ML-DFT-r2SCAN predicts that Ti$_{2}$Pd$_{3}$Au$_{4}$ (space group C2/m) has a plasma frequency of 2.96 eV.
ML-DFT-r2SCAN gives LaRuIrP$_{2}$ (space group I4/mmm) a plasma frequency of 4.12 eV.
ML-DFT-r2SCAN predicts that Fe$_{2}$CoAg$_{2}$Pd$_{9}$ (space group P2/m) has a plasma frequency of 4.85 eV.
ML-DFT-r2SCAN predicts that Ca$_{2}$MgAl$_{5}$NiAu$_{6}$ (space group Pmm2) has a plasma frequency of 4.94 eV.
ML-DFT-r2SCAN predicts that NbAlCr$_{3}$Co$_{3}$C$_{8}$ (space group Pmmn) has a plasma frequency of 2.25 eV.
ML-DFT-r2SCAN gives Ba$_{2}$Ca$_{3}$Ga$_{4}$ (space group P4/mmm) a plasma frequency of 3.22 eV.
ML-r2SCAN+rVV10 predicts that PtTa$_{2}$S$_{4}$ (space group Pmma) has a plasma frequency of 1.31 eV.
ML-DFT-r2SCAN gives Sr8La2B3Pd18Au7 (space group Cmcm) a plasma frequency of 2.51 eV.
ML-DFT-r2SCAN predicts that Zn$_{5}$IrPd$_{4}$ (space group P4/mmm) has a plasma frequency of 5.74 eV.
ML-DFT-r2SCAN gives Ti$_{3}$CoSbP (space group Pm$\bar{3}$m) a plasma frequency of 2.16 eV.
ML-DFT-r2SCAN gives Ag$_{5}$Pb$_{2}$O$_{6}$ (space group P$\bar{3}$1m) a plasma frequency of 2.30 eV.
ML-DFT-r2SCAN predicts that Ba7RhAu3 (space group P21/m) has a plasma frequency of 1.61 eV.